compound  method  remark  n-type barrier height [eV]
ZrSe$_{2}$ monolayer contacted by VSe$_{2}$  ML-r2SCAN+rVV10 with HSE06 band edges  this method failed a lab check  0.36
HfS$_{2}$ monolayer contacted by VN(100)  ML-r2SCAN+rVV10 with HSE06 band edges  this method failed a lab check  0.26
MoSe$_{2}$ monolayer contacted by NiAl(110)  ML-r2SCAN+rVV10 with HSE06 band edges  this method failed a lab check  0.68
monolayer arsenene on Cu3Au(111)  ML-r2SCAN+rVV10 with HSE06 band edges  this method failed a lab check  0.66
monolayer BiOI on Pt3Sn(111)  ML-r2SCAN+rVV10 with HSE06 band edges  this method failed a lab check  0.02
TiS$_{3}$ monolayer contacted by Zr(10$\bar{1}$0)  ML-r2SCAN+rVV10 with HSE06 band edges  this method failed a lab check  -0.04
SnS$_{2}$ monolayer contacted by Ga(010)  ML-r2SCAN+rVV10 with HSE06 band edges  this method failed a lab check  0.77
GeSe monolayer contacted by PtTe  ML-r2SCAN+rVV10 with HSE06 band edges  this method failed a lab check  1.42
monolayer HfSe2 on VN(100)  ML-r2SCAN+rVV10 with HSE06 band edges  this method failed a lab check  0.20
WSi$_{2}$N$_{4}$ monolayer contacted by Au(111)  ML-r2SCAN+rVV10 with HSE06 band edges  this method failed a lab check  1.56
PtTe$_{2}$ monolayer contacted by NiSi$_{2}$(110)  ML-r2SCAN+rVV10 with HSE06 band edges  this method failed a lab check  0.80
phosphorene monolayer contacted by Cu(111)  ML-r2SCAN+rVV10 with HSE06 band edges  this method failed a lab check  0.46
ZrNCl monolayer contacted by Ti$_{2}$CCl$_{2}$  ML-r2SCAN+rVV10 with HSE06 band edges  this method failed a lab check  0.27
PtSe$_{2}$ monolayer contacted by Td-WTe$_{2}$  ML-r2SCAN+rVV10 with HSE06 band edges  this method failed a lab check  0.74
ZrNCl monolayer contacted by ZrC(100)  ML-r2SCAN+rVV10 with HSE06 band edges  this method failed a lab check  0.05
SnS monolayer contacted by TaC(100)  ML-r2SCAN+rVV10 with HSE06 band edges  this method failed a lab check  0.54